Estimated by a model fitted to DFT

InGaAs2 (space group P-4m2), interstitial B atom in charge state -1, ordered zinc-blende; surrogate r2SCAN; rate-limiting migration barrier 0.99 eV
fcc Pt, B on the Pt site paired with a Pt vacancy; ML-r2SCAN; rate-limiting migration barrier 0.74 eV
BeO (space group P63mc), interstitial As diffusion, wurtzite, charge 0; ML-estimated r2SCAN; diffusion barrier 1.18 eV
La2O3 (space group P-3m1), diffusing Pd interstitials, q = +1, hexagonal; ML-estimated r2SCAN; kinetic barrier to long-range diffusion 0.71 eV
bixbyite Sc2O3, B_int in charge state -1; surrogate HSE06; diffusion barrier 2.12 eV
Ge, interstitial Nb atoms [0], diamond-cubic; estimated HSE06; activation energy for migration 1.64 eV
GaSb (space group F-43m), W migration by the interstitial mechanism, zinc-blende, charge +1; surrogate r2SCAN; diffusion barrier 1.12 eV
zinc-blende ZnS, Sb_Zn bound to a nearest-neighbour Zn vacancy in the -1 charge state; ML-estimated HSE06; activation energy for migration 1.67 eV